Output of a DFT surrogate for known or invented materials (not first-principles results):

According to ML-DFT-r2SCAN, Cu on GaAs(100) has an areal energy density of the interface of 1.19 J/m2.
At the ML-DFT-r2SCAN level, the (110) AgNO₅S surface [Pbcn] (from the bulk band edges) shows a VBM depth below vacuum of 7.30 eV.
At the ML-r²SCAN+U level, ordered K₀.₂₅Li₀.₇₅AsO₃ [P-4m2] shows a predicted energy gap of 3.32 eV.
At the ML-r²SCAN with HSE06's shift level, glassy Ta₁₄.₁Si₁₁.₇Ba₇.₇O₆₆.₄ (remark: a learned potential made the glass; this method failed a lab check) shows a predicted Tauc-plot optical bandgap of 5.10 eV.
According to ML-DFT-r2SCAN, largely disordered Zn on amorphous SiO2 (remark: a learned potential made the glass) has a work of adhesion Wad for rigid separation of 0.18 J/m2.
At the ML-DFT-r2SCAN level, the (10-10) surface of CaSi2Mo3Pd4Se12 [P-3m1] shows a VBM depth below vacuum of 5.22 eV.
According to ML-r²SCAN on a learned potential's paths, O migration by the interstitial mechanism in Hf3Zr6Ta18O37 [P3m1] (path: the easiest) has a migration barrier Em of 1.66 eV.
According to ML-DFT-r2SCAN, Os on In₂AsP(110) has an areal energy density of the interface of 1.57 J/m2.